A fitted model's guesses for materials that may not exist (not calculations):

When the LaAlO<sub>3</sub>–KTa<sub>0.5</sub>Nb<sub>0.5</sub>O<sub>3</sub> heterointerface, (001) orientation, at the in-plane lattice constant of PbTiO<sub>3</sub> is calculated with an ML model of a dielectric-dependent hybrid + spin-orbit coupling (remark: this method failed a lab check), the valence band offset ΔE<sub>v</sub> (positive if lower in KTa<sub>0.5</sub>Nb<sub>0.5</sub>O<sub>3</sub>) is 0.1 eV.

When the Y<sub>0.5</sub>Bi<sub>0.5</sub>Al<sub>0.5</sub>Lu<sub>0.5</sub>O<sub>3</sub>–KNb<sub>0.5</sub>Sb<sub>0.5</sub>O<sub>3</sub> heterointerface, (001) orientation, at the in-plane lattice constant of SrTiO<sub>3</sub> is calculated with an ML model of a dielectric-dependent hybrid + spin-orbit coupling (remark: this method failed a lab check), the valence band offset ΔE<sub>v</sub> (positive if lower in KNb<sub>0.5</sub>Sb<sub>0.5</sub>O<sub>3</sub>) is 1.5 eV.

When KTa0.25Sb0.75O3/SrSnO3 on Ba0.5Sr0.5Sn0.25Ge0.75O3(001) is calculated with an ML model of a dielectric-dependent hybrid + spin-orbit coupling (remark: this method failed a lab check), the valence band offset ΔE<sub>v</sub> (positive if lower in SrSnO<sub>3</sub>) is 0.1 eV.

When SrZrO3/SrZr0.25Sn0.75O3 on PrScO3(001) is calculated with an ML model of a dielectric-dependent hybrid + spin-orbit coupling (remark: this method failed a lab check), the valence band offset ΔE<sub>v</sub> (positive if lower in SrZr<sub>0.25</sub>Sn<sub>0.75</sub>O<sub>3</sub>) is 0.1 eV.

We ran an ML model of a dielectric-dependent hybrid + spin-orbit coupling on the PbHfO<sub>3</sub>–BaTiO<sub>3</sub> heterointerface, (001) orientation, at the in-plane lattice constant of BaZr<sub>0.5</sub>Sn<sub>0.5</sub>O<sub>3</sub> (remark: this method failed a lab check) and found that its valence band offset ΔE<sub>v</sub> (positive if lower in BaTiO<sub>3</sub>) is 0.3 eV.

We ran an ML model of a dielectric-dependent hybrid + spin-orbit coupling on the Sr<sub>0.5</sub>Pb<sub>0.5</sub>Sn<sub>0.75</sub>Ti<sub>0.25</sub>O<sub>3</sub>–K<sub>0.5</sub>Ag<sub>0.5</sub>NbO<sub>3</sub> heterointerface, (001) orientation, at the in-plane lattice constant of Sr<sub>0.5</sub>Pb<sub>0.5</sub>Sn<sub>0.75</sub>Ti<sub>0.25</sub>O<sub>3</sub> (remark: this method failed a lab check) and found that its valence band offset ΔE<sub>v</sub> (positive if lower in K<sub>0.5</sub>Ag<sub>0.5</sub>NbO<sub>3</sub>) is 0.3 eV.

We ran an ML model of a dielectric-dependent hybrid + spin-orbit coupling on the SrTiO<sub>3</sub>–AgTaO<sub>3</sub> heterointerface, (001) orientation, at the in-plane lattice constant of KSbO<sub>3</sub> (remark: this method failed a lab check) and found that its valence band offset ΔE<sub>v</sub> (positive if lower in AgTaO<sub>3</sub>) is -0.3 eV.

We ran an ML model of a dielectric-dependent hybrid + spin-orbit coupling on the β-Al<sub>0.75</sub>Ga<sub>1.25</sub>O<sub>3</sub>–β-Al<sub>1.25</sub>In<sub>0.5</sub>Ga<sub>0.25</sub>O<sub>3</sub> heterointerface, (010) orientation, at the in-plane lattice constant of β-Al<sub>0.25</sub>Ga<sub>1.75</sub>O<sub>3</sub> (remark: this method failed a lab check) and found that its valence band offset ΔE<sub>v</sub> (positive if lower in β-Al<sub>1.25</sub>In<sub>0.5</sub>Ga<sub>0.25</sub>O<sub>3</sub>) is 0.2 eV.